an ML model of the study of a defect (r²SCAN+rVV10, against HSE06's band edges) predicts that interstitial H in BiSbTe3 [R3m] (remark: further charges may be stable) has a defect's formation energy in mid-gap, under the growth that favours it of 1.59 eV.
ML-r²SCAN with HSE06 band edges gives a V_{F} center in Ti₈SbSi₁₅O₄₇F [P1, No. 1] (in the growth that favours it most) (remark: further charges may be stable) a formation energy with Fermi level in mid gap of 0.63 eV.
an ML model of the study of a defect (r²SCAN+rVV10, against HSE06's band edges) predicts that a Cl_{S} center in HgCd₃S₄ [P-43m, No. 215] (remark: further charges may be stable) has a defect's formation energy in mid-gap, under the growth that favours it of 0.06 eV.
ML-r²SCAN with HSE06 band edges gives a Bᵢ center in Li₄UO₅ [I4/m, No. 87] (in the growth that favours it most) (remark: further charges may be stable) a formation energy with Fermi level in mid gap of 1.10 eV.